melt-quenched amorphous W0.52Sr0.48O2.04 by ML-r2SCAN meta-GGA (remark: a learned potential made the glass) -> static dielectric constant 10.5
Zn0.625Cd0.375Se/indium phosphide heterojunction (substrate: In0.6875Ga0.3125P(001)) by ML-HSE06 with spin–orbit coupling (remark: this method failed a lab check) -> conduction band lineup (second layer measured from the first layer) 0.00 eV
R-3m GeSb2Te4(0001) on F-43m TiNiSn(110) by ML-r2SCAN+rVV10 with HSE06 band edges -> valence band lineup (film measured from the substrate) 0.34 eV
KZr2AsN2 (No. 164) by ML-DFT (PBEsol) -> modulus of rigidity (G) 59 GPa